ML estimates (not calculations):

With ML-r²SCAN+U, we obtain for Lu2CuFeO6 (P21/c) a G-modulus of 87 GPa. With ML-r²SCAN, we obtain for a-SiO2/(Sr,Zr)Ox/a-HfO2 (Sr:Zr = 75:25 in the interlayer) (remark: a learned potential made the glass; this method failed a lab check; the HfO2 is largely crystalline) a threshold voltage shift ΔVth of -0.946 V. Calculations on the TaZrS4 homobilayer with ML-r²SCAN+rVV10 (remark: this method failed a lab check) yield a work of adhesion (Wad) of 0.321 J m-2. Calculations on Ti3Sb/ZnO (10-10) with ML-r²SCAN with HSE06 band edges (remark: this method failed a lab check) yield a barrier height ΦBn of -0.34 eV. With ML-r²SCAN+rVV10 with HSE06 band edges, we obtain for the TiS2/1L-SnS contact (remark: this method failed a lab check) a barrier height ΦBn of 1.89 eV. Calculations on CaS (100) on top of cubic C (110) with ML-r²SCAN+rVV10 (remark: this method failed a lab check) yield an ideal work of separation (W_sep) of 0.70 J m-2. With ML-r²SCAN+rVV10, we obtain for the InV3O9 (10-14) surface (R-3m) a surface energy γ of 0.68 J m-2. Calculations on substitutional Si on the N site (Si_{N}) in GaN (gallium nitride) (P63mc) with ML-HSE06 (remark: further charges may be stable) yield a trap level Et − Ev (+1/0) of 1.23 eV. With an ML model of a dielectric-dependent hybrid+SOC, we obtain for the interface of SrHfO3 with Sr0.5Pb0.5Sn0.5Ti0.5O3 on KNb0.5Sb0.5O3(001) (remark: this method failed a lab check) a valence band discontinuity ΔEv (positive if higher in SrHfO3) of -1.13 eV. With ML-r²SCAN+rVV10, we obtain for Cs2NiTe2 (Immm) an average electron effective mass of 0.84 m_e. With ML-r²SCAN, we obtain for the ZnBe2Te3 (1 0 0) surface (Imm2) a surface energy γ of 0.37 J m-2. With ML-HSE06+SOC, we obtain for the interface of Hg0.6875Cd0.3125Se with Zn0.8125Cd0.1875Te on InP(001) (remark: this method failed a lab check) a valence band discontinuity ΔEv (positive if higher in Hg0.6875Cd0.3125Se) of -0.41 eV. With ML-r²SCAN with hybrid band edges, we obtain for amorphous Pr2Mg2O5 on GaN (remark: a learned potential made the glass; this method failed a lab check; 4f levels left out) a conduction band discontinuity ΔEc (positive if higher in Pr2Mg2O5) of 1.31 eV. With ML-r²SCAN, we obtain for Sr6ZrO8 (Fm-3m) (at T = 300 K) a lattice contribution to thermal conductivity in the isotopically pure limit of 4.7 W m⁻¹ K⁻¹. Calculations on Ca3Sc4PtN2 (Pnma) with ML-PBEsol+SOC yield an intrinsic resistivity at 300 K of 60 μΩ·cm. With ML-r²SCAN+rVV10, we obtain for Ta2Se3 (10-1) on top of tetragonal HfO2 (100), fit 2 (remark: this method failed a lab check) an ideal work of separation (W_sep) of 0.65 J m-2. With ML-r²SCANh, we obtain for a neutral vacancy on the O sublattice (V_{O}) in NiWO4 (nickel tungstate) (P2/c) (O-rich chemical potentials) an E_form of 5.23 eV. Calculations on ZrNi on c-BN(001) with ML-r²SCAN with HSE06 band edges (remark: this method failed a lab check) yield a barrier height ΦBn of 3.44 eV. Calculations on P-3m1 HfSe2(0001) on P21/m ZrS3(001) with ML-r²SCAN+rVV10 with HSE06 band edges yield a valence band discontinuity ΔEv (positive if higher in HfSe2) of 0.86 eV. Calculations on Sr3Li4Ta2Pb3O15 (Pmmn) (at 300 K) with ML-r²SCAN yield a lattice contribution to thermal conductivity in the isotopically pure limit of 1.62 W m⁻¹ K⁻¹. With ML-r²SCAN+rVV10, we obtain for Fe(110) on B-ended NbB2(0001) (aluminium diboride structure) (remark: this method failed a lab check) a separation work of 4.89 J m-2. With ML-r²SCAN+rVV10, we obtain for the (0001) surface plane of SiS2 (silicon disulfide) (R3m) a surface energy γ of 0.14 J m-2. With ML-r²SCAN+rVV10, we obtain for amorphous Si58Nb42 oxide (remark: a learned potential made the glass) a mass density of 3.04 g cm⁻³. Calculations on the La4Ir9B2 (0001) surface (P-3m1) with ML-r²SCAN+rVV10 yield a vacuum work function of 2.94 eV. Calculations on monolayer GeS on Os(10-10) with ML-r²SCAN+rVV10 with HSE06 band edges (remark: this method failed a lab check) yield a barrier height ΦBn of 0.79 eV. With ML-DD-RSH-CAM, we obtain for P vacancy in Ba9Cd2AgP7 (P2/c) (remark: further charges may be stable) a trap level Et − Ev (+1/0) of 1.19 eV. Calculations on the ZrSiSe/1L-TiS3 contact with ML-r²SCAN+rVV10 with HSE06 band edges (remark: this method failed a lab check) yield a barrier height ΦBn of 0.35 eV. Calculations on the interface of InAs with In0.4375Al0.5625As on In0.75Al0.25As(110) with ML-HSE06+SOC (remark: this method failed a lab check) yield a conduction band discontinuity ΔEc (positive if higher in In0.4375Al0.5625As) of 0.56 eV. With ML-HSE06+SOC, we obtain for the interface of Si0.9375Ge0.0625 with Si0.8125Ge0.1875 on Si(001) (remark: this method failed a lab check) a conduction band discontinuity ΔEc (positive if higher in Si0.8125Ge0.1875) of 0.04 eV. With ML-r²SCAN+rVV10, we obtain for LaB2O4Cl (P-1) an average electron effective mass of 20.1 m_e. Calculations on an In3Ta gate electrode on SiO2 with ML-r²SCAN (remark: a learned potential made the glass; this method failed a lab check) yield an effective work function (EWF) of 4.16 eV. Calculations on ZrTi2Sb (P42/mmc) with ML-HSE06 yield an estimated energy band gap of 0.00 eV.